A fitted model's guesses (not first-principles results).

When a Si dopant on a Ga site in Ga5P3Se3 (space group #25) is calculated with ML-HSE (remark: further charges may be stable), the charge-state transition level (+/0) referenced to the VBM is 1.5 eV.
We ran ML-r2SCAN+rVV10 on a stack of two CoGeTe4 monolayers (remark: this method failed a lab check) and found that its ideal work of separation is 0.50 J m-2.
We ran ML-r²SCAN on a crystalline Mo3NbN4/amorphous hafnium oxide gate stack, with 7 interfacial O atoms per nm² (remark: a learned potential made the glass) and found that its work per unit area to separate the interface without relaxation is 3.7 J m-2.
When C on As's site in Ca2Sr3As4 (space group P21/c) is calculated with ML-r2SCAN+rVV10 with HSE06 band edges (remark: further charges may be stable), the charge-state transition level (0/−) referenced to the VBM is 0.8 eV.
We ran ML-r2SCAN+rVV10 on amorphous As13Te58Se29 (remark: a learned potential made the glass) and found that its mass density ρm is 5.3 g/cm3.
When a-Al0.48Y0.37Si0.15O1.575 is calculated with ML-r²SCAN (remark: a learned potential made the glass), the estimated E_gap (incl. tail states) is 4.4 eV.
We ran ML-HSE06+SOC on the MgTe0.9375Se0.0625/Hg0.5Mg0.5S0.125Se0.125Te0.75 heterojunction grown on CdTe(001) (remark: this method failed a lab check) and found that its conduction band step from MgSe0.0625Te0.9375 to Hg0.5Mg0.5S0.125Se0.125Te0.75 is -1.3 eV.
We ran ML-r2SCAN+U on W4O11 (space group #7) and found that its hole eff. mass is 1.4 mₑ.
We ran ML-r²SCAN on a neutral vacancy on the O sublattice in thallium iridate (Tl2Ir2O7) (space group #152) (oxygen chemical potential at its upper limit) and found that its E_f is 1.6 eV.
We ran ML-r²SCAN on Rb2RuCl2F4 (space group #2) and found that its hole eff. mass is 15 mₑ.
When a-Si0.6Ta0.4OxNy (N/(N+O) = 0.33) is calculated with an ML model of a learned potential, the ρ_mass is 4.8 g/cm3.
We ran ML-r²SCAN on an AuGa contact on Cd2SeTe(110) and found that its γ_int is 0.5 J m-2.
We ran ML-r²SCAN on CeGeO3(010) surface (space group #55) (from the bulk band edges) and found that its E_vac − E_VBM is 4.8 eV.
We ran ML-HSE on BeInGeN3 (space group #9) and found that its estimated band gap is 3.1 eV.
When GaTi2VO8 (space group #39) is calculated with ML-HSE, the estimated band gap is 2.8 eV.
We ran ML-HSE on RbBiW2O8 (space group #13) and found that its estimated band gap is 4.1 eV.
We ran ML-HSE06 on a learned potential's paths on S vacancy (V_S) diffusion in LiBePS4 (space group #82) (ion charge: -2, path: the easiest) and found that its migration energy is 1.0 eV.
When a Nb3Au/amorphous alumina gate stack is calculated with ML-r²SCAN (remark: a learned potential made the glass; this method failed a lab check), the effective work function of the metal on the dielectric is 4.1 eV.
We ran ML-r²SCAN on GeOS (space group #129) and found that its conduction-band effective mass is 0.3 mₑ.
We ran ML-r²SCAN on B26Co63Si11 metallic glass (remark: a learned potential made the glass; the modulus is about 15% above a fully relaxed glass's) and found that its modulus of elasticity is 203 GPa.
When K3MnF7 (space group #8) is calculated with ML-r2SCAN+U (remark: without LO-TO splitting), the ω_max(Γ) is 615 1/cm.
We ran an ML model of a learned potential on a-Ge0.6Ti0.4OxNy (N/(N+O) = 0.07) and found that its ρ_mass is 3.7 g/cm3.
When a F dopant on a Te site in lanthanum oxytelluride (La2O2Te) (space group #139) is calculated with ML-HSE (remark: further charges may be stable), the charge-state transition level (+/0) referenced to the VBM is 2.4 eV.
When a stack of two Zr2PTe2 monolayers is calculated with ML-r2SCAN+rVV10 (remark: this method failed a lab check), the ideal work of separation is 0.36 J m-2.
We ran ML-r2SCAN+rVV10 on the zinc(0001)/molybdenum monoboride (110) (α-MoB type) interface (remark: this method failed a lab check) and found that its work of separation W_sep is 2.2 J m-2.
We ran ML-r²SCAN on BaCaYGe2Si(012) surface (space group #69) and found that its surface energy per unit area is 0.7 J m-2.
We ran ML-r²SCAN on Ti5Ge3 (space group #193) and found that its direction-averaged coefficient of linear thermal expansion (CLTE) at 300 K is 9 ppm/K.
When a-Si0.83B0.12Ca0.05O1.89 is calculated with ML-r2SCAN+rVV10 (remark: a learned potential made the glass), the mass density ρm is 2.2 g/cm3.
When FeP2O6 (space group #12) is calculated with ML-r2SCAN+U (remark: without LO-TO splitting), the ω_max(Γ) is 1234 1/cm.
We ran ML-r2SCAN with HSE06's shift on amorphous Si95Y5 oxynitride with 58% N (remark: a learned potential made the glass; this method failed a lab check) and found that its estimated Tauc optical gap is 4.8 eV.
We ran ML-HSE on LuHfF7 (space group P21/c) and found that its estimated band gap is 9.4 eV.
We ran ML-HSE on TiV15O24 (space group P1) and found that its estimated band gap is 1.2 eV.